Cu$_{2}$MgSiS$_{4}$ in I-42m by ML-r²SCAN -> hydrostatic bulk modulus 83 GPa
Ga4ZrS8 in C2/m by ML-r²SCAN -> hydrostatic bulk modulus 39 GPa
CsCuU$_{2}$V$_{2}$O$_{12}$ in Pc by ML-r²SCAN+U -> hydrostatic bulk modulus 33 GPa
Y$_{2}$Ni$_{4}$InSi$_{3}$ in P-4m2 by ML-r²SCAN -> hydrostatic bulk modulus 137 GPa
MnCo$_{2}$B$_{2}$ in P-3m1 by ML-r²SCAN -> hydrostatic bulk modulus 216 GPa
Sn$_{4}$Tc$_{4}$O$_{11}$ in Amm2 by ML-r²SCAN+U -> hydrostatic bulk modulus 77 GPa
Ti$_{5}$NiCu$_{4}$ in P4/mmm by ML-r²SCAN -> hydrostatic bulk modulus 142 GPa
Zr$_{7}$Si$_{2}$Mo$_{2}$Pd$_{9}$ in P3m1 by ML-r²SCAN -> hydrostatic bulk modulus 171 GPa
Eu$_{5}$(PO$_{4}$)$_{3}$Br in P6$_{3}$/m by ML-r²SCAN -> hydrostatic bulk modulus 82 GPa
Cu$_{2}$Mo$_{2}$C$_{3}$ in C2/m by ML-r²SCAN -> hydrostatic bulk modulus 225 GPa
sodium tetrafluoroaluminate in P4/mmm by ML-r²SCAN -> hydrostatic bulk modulus 74 GPa
Zr$_{4}$Cu$_{3}$Sb$_{8}$ in P-4m2 by ML-r²SCAN -> hydrostatic bulk modulus 96 GPa
Sc6PdAg5 in Immm by ML-r²SCAN -> hydrostatic bulk modulus 93 GPa
Cr$_{6}$Ni$_{8}$Ir$_{2}$Pd in Pm-3 by ML-r²SCAN -> hydrostatic bulk modulus 185 GPa
Lu$_{4}$PdGa$_{12}$ in P1 by ML-r²SCAN -> hydrostatic bulk modulus 87 GPa
MnMo2Se4O2 in Cc by ML-r²SCAN+rVV10 -> hydrostatic bulk modulus 42 GPa
ordered Ba$_{0.5}$Ca$_{0.5}$Ag$_{5}$ in Pmmm by ML-r²SCAN -> hydrostatic bulk modulus 65 GPa
Ti$_{2}$Pd$_{3}$Au$_{2}$ in C2/m by ML-r²SCAN -> hydrostatic bulk modulus 177 GPa
Y$_{3}$PtZn$_{5}$ in P-62m by ML-r²SCAN -> hydrostatic bulk modulus 83 GPa
SrCa3Pd8 in R3m by ML-r²SCAN -> hydrostatic bulk modulus 100 GPa
ZnIn$_{2}$Te$_{2}$O$_{2}$ in C2 by ML-r²SCAN+rVV10 -> hydrostatic bulk modulus 44 GPa
AgScSiO$_{4}$ in I-4 by ML-r²SCAN -> hydrostatic bulk modulus 80 GPa
Pb3TaO6 in P21/c by ML-r²SCAN -> hydrostatic bulk modulus 95 GPa
Yb$_{2}$MgTe$_{4}$ in Fd-3m by ML-r²SCAN+rVV10 -> hydrostatic bulk modulus 43 GPa